monoclinic Na2TbMoO4(PO4) in Cc, #9, (201) surface plane
functional: ML-r2SCAN+rVV10
surface energy: 0.73 J/m²

Ni2In on ZnTe(110)
functional: ML-r²SCAN
interface energy: 0.49 J/m²

interface of BaTiO<sub>3</sub> with K<sub>0.5</sub>Ag<sub>0.5</sub>Ta<sub>0.5</sub>Sb<sub>0.5</sub>O<sub>3</sub> on BiScO<sub>3</sub>(001)
functional: an ML model of a dielectric-dependent hybrid with spin–orbit coupling
remark: this method failed a lab check
hole barrier from the first layer into the second: 0.40 eV

Sr<sub>9</sub>Bi<sub>2</sub>Pt<sub>6</sub>Au in No. 148
functional: ML-r²SCAN
bulk modulus: 48.7 GPa

Pd<sub>2</sub>Cu<sub>5</sub>Ga in No. 55
functional: ML-r²SCAN
energy of formation: -0.22 eV per atom

Pm-3m TmMg(110) on F-43m BN(100)
functional: ML-r2SCAN+rVV10 with HSE06 band edges
remark: this method failed a lab check; 4f levels left out
electron barrier: 2.78 eV

tetragonal CuInSe<sub>2</sub> (110) deposited on hexagonal ZnO (11-20)
functional: ML-r2SCAN+rVV10 with HSE06 band edges
valence offset (film less substrate): 1.76 eV

In(101) on BaO(001) (rock salt structure)
functional: ML-r2SCAN+rVV10 with HSE06 band edges
electron barrier: 0.90 eV